an ML model of a dielectric-dependent hybrid+SOC gives the Ca₀.₅Pb₀.₅HfO₃/Ba₀.₅Sr₀.₅Sn₀.₅Ti₀.₅O₃ interface (substrate: Ca₀.₅Pb₀.₅HfO₃(001)) (remark: this method failed a lab check) an electron barrier from the first layer into the second of -0.7 eV.
ML-DFT-r2SCAN gives a-Al₂O₃ covered by MnSb, interfacial oxygen 7 nm⁻² (remark: a learned potential made the glass) a unrelaxed work of separation of 1.8 J/m².
ML-PBEsol+SOC gives In3Co [P63cm] a resistivity at 300 K of 56 μΩ cm.
ML-r2SCAN+rVV10 predicts that GaNb₂AgTe₃ [Cmm2] has a bulk modulus of 65 GPa.
ML-DFT-r2SCAN predicts that the PtCo₂Ge (111) surface [Fm-3m] has a work function of 4.8 eV.
ML-r2SCAN with HSE06 band edges gives the point defect Mn(Mo) in Mo₆Y₃₅LuO₇₂ [P1] (remark: further charges may be stable) a transition level above valence band (0/-1) of 1.2 eV.
ML-r2SCAN+rVV10 with HSE06 band edges gives a Co(0001)/SrF₂(111) (fluorite type) stack an electron barrier of 3.5 eV.
ML-DFT-r2SCAN gives Ru4GeOs3 [P-6m2] an estimated band gap of 0.0 eV.